Estimated by a model fitted to DFT

| crystal | space group | system | method | result |
|---|---|---|---|---|
| alpha-Al2O3 | R-3c | Hf on Al's site next to Y on Al's site | estimated HSE06 hybrid DFT | binding energy Eb (energy released on pairing) for (Hf_{Al}–Y_{Al})⁻ from Hf_{Al}⁻ + Y_{Al}⁰ 0.87 eV |
| monoclinic hafnium dioxide | - | cadmium–nitrogen complex (Cd_{Hf}–Nᵢ) | ML-HSE06 hybrid DFT | binding energy Eb (energy released on pairing) for (Cd_{Hf}–Nᵢ)³⁺ from Cd_{Hf}⁰ + Nᵢ³⁺ 1.21 eV |
| monoclinic ZrO2 | P21/c | Sn on Zr's site next to a vacancy of Zr | ML-HSE06 hybrid DFT | binding energy Eb (energy released on pairing) for Fermi energy at mid-gap 0.27 eV |
| zincite (zinc(II) oxide) | - | vacancy–manganese complex (V_{Zn}–Mnᵢ) | ML-estimated HSE06 hybrid DFT | binding energy Eb (energy released on pairing) for (V_{Zn}–Mnᵢ)³⁺ from V_{Zn}⁰ + Mnᵢ³⁺ 4.12 eV |
| cubic indium sesquioxide | - | arsenic–sodium complex (As_{O}–Naᵢ) | ML-HSE06 hybrid DFT | binding energy Eb (energy released on pairing) for Fermi energy at the conduction band edge 0.58 eV |
| diamond cubic elemental silicon | Fd3̄m | chlorine–selenium complex (Cl_{Si}–Se_{Si}) | ML-estimated HSE06 hybrid DFT | binding energy Eb (energy released on pairing) for (Cl_{Si}–Se_{Si})⁺ from Cl_{Si}⁺ + Se_{Si}⁰ 2.46 eV |
| C | Fd-3m | K on C's site next to Sn on C's site | estimated HSE06 hybrid DFT | binding energy Eb (energy released on pairing) for (K_{C}–Sn_{C})³⁻ from K_{C}³⁻ + Sn_{C}⁰ 0.82 eV |
| β-Ga2O3 | C2/m | B on Ga's site next to interstitial O | surrogate HSE06 hybrid DFT | binding energy Eb (energy released on pairing) for Fermi level at the host's own trapped hole's level 0.94 eV |
| ZB indium(III) phosphide | - | calcium–nitrogen complex (Ca_{In}–Nᵢ) | ML-estimated HSE06 hybrid DFT | binding energy Eb (energy released on pairing) for Fermi energy at the conduction band edge -0.05 eV |
| periclase (magnesia) | - | iron–vacancy complex (Fe_{Mg}–V_{O}) | ML-estimated HSE06 hybrid DFT | binding energy Eb (energy released on pairing) for (Fe_{Mg}–V_{O})²⁻ from Fe_{Mg}⁻ + V_{O}⁰ + e⁻ 0.78 eV |
| hexagonal boron nitride | - | molybdenum–nitrogen complex (Mo_{B}–N_{B}) | ML-predicted HSE06 hybrid DFT | binding energy Eb (energy released on pairing) for Fermi energy at the valence band edge -1.3 eV |
| 4H-carborundum | - | scandium–nitrogen complex (Sc_{Si}–Nᵢ) | surrogate HSE06 hybrid DFT | binding energy Eb (energy released on pairing) for (Sc_{Si}–Nᵢ)⁰ from Sc_{Si}⁻ + Nᵢ⁺ 1.2 eV |